Surrogate-model predictions

crystal  theory  remark  work of separation [J/m²]
cubic V3Ge (111)/orthorhombic Ca3GeO (110) interface  estimated r2SCAN+rVV10  this method failed a lab check: work of separation  2.18
Pm-3m MgAu(111) on C2221 BaNb2O6(021)  estimated r2SCAN+rVV10  this method failed a lab check: work of separation  0.97
Cmc21 Bi2GeO5(110) on Pnma Bi2S3(100)  estimated r2SCAN+rVV10  -  0.54
hexagonal YGa2 (11-20)/hexagonal Ru7B3 (0001) interface  estimated r2SCAN+rVV10  -  3.89
β-Ta2N (10-10)/trirutile-type MgTa2O6 (101) interface  estimated r2SCAN+rVV10  this method failed a lab check: work of separation  2.22
tetragonal ZrH2 (101)/cubic LaS (100) interface  estimated r2SCAN+rVV10  -  1.2
orthorhombic Pd3S (001)/trigonal SnS2 (0001) interface  estimated r2SCAN+rVV10  this method failed a lab check: work of separation  1.09
Pm-3m TmAu(111) on P4/mmm NbIr(101)  estimated r2SCAN+rVV10  -  3.14
cubic PbSe (110)/monoclinic Ga4GeO8 (001) interface  estimated r2SCAN+rVV10  -  0.97
P63/mmc Pt2Si3(0001) on Immm Ti3B4(001)  estimated r2SCAN+rVV10  -  3.63
I4/mmm HfH2(101) on C2/m Ni3Sn4(001)  estimated r2SCAN+rVV10  -  2.09
tetragonal CuAl2 (110)/cubic TiRu (100) interface  estimated r2SCAN+rVV10  -  5.01
orthorhombic KO (111)/tetragonal Ba2ZnN2 (101) interface  estimated r2SCAN+rVV10  -  0.63
body-centered cubic Na (100)/cubic PdCu3 (100) interface  estimated r2SCAN+rVV10  -  1.43
MAX-phase V2GaC (10-10)/K2NiF4-type Ba2ZrS4 (110) interface  estimated r2SCAN+rVV10  this method failed a lab check: work of separation  0.93
anti-ThCr2Si2-type La2BiO2 (103)/hexagonal Ti2AlC (0001) interface  estimated r2SCAN+rVV10  -  2.62